Estimates, from a fitted model

# ML-estimated band gap [electron-volts]
ZrGeTe<sub>3.88</sub>Se<sub>0.12</sub> (Cmc2<sub>1</sub>, #36) 0.54
Pd<sub>0.3</sub>Cu<sub>0.7</sub>I 2.11
Ni<sub>2</sub>V<sub>2</sub>Se<sub>2</sub>O<sub>11</sub> (P2<sub>1</sub>/m, #11) 2.16
GeOSe 2.96
SmSbTe2O 0.56
Ba<sub>5</sub>In<sub>2</sub>Se<sub>8</sub> 2.33
La(HoSe2)3 1.52
CuInSe<sub>1.89</sub>Te<sub>0.11</sub> 0.97
DyKSe<sub>4</sub>Sn 1.86
Ag<sub>6</sub>Zn<sub>3</sub>Lu<sub>2</sub>BaS<sub>10</sub> 2.06
ZnSi<sub>2</sub>N<sub>2</sub> 3.68
Ba<sub>3</sub>S<sub>3</sub>BrO<sub>8</sub> 5.07
Ba<sub>2</sub>Cu<sub>0.75</sub>Zn<sub>2.25</sub>EuO<sub>7</sub> 2.16
Ag<sub>2</sub>InP<sub>2</sub>S<sub>8</sub> 2.34
Rb0.9Cs0.1CuBr3 1.70
Ga2BeSe4 2.96
AgGa<sub>0.9</sub>Al<sub>0.1</sub>Te<sub>2</sub> 1.39
Ag<sub>3</sub>B<sub>6</sub>IrO<sub>12</sub> 2.95
F<sub>0.75</sub>Ca<sub>0.25</sub> 3.38
Ba<sub>4</sub>OCl<sub>5.75</sub>Br<sub>0.25</sub> 6.34
Ba<sub>2</sub>BiS<sub>5</sub>Y 1.92
Ag<sub>2</sub>CaSn<sub>0.2</sub>Ge<sub>0.8</sub>S<sub>4</sub> 1.96
Ag<sub>12</sub>Hf<sub>2</sub>Rb<sub>6</sub>S<sub>13</sub> 1.95
BiI<sub>0.54</sub>Br<sub>0.46</sub> 0.14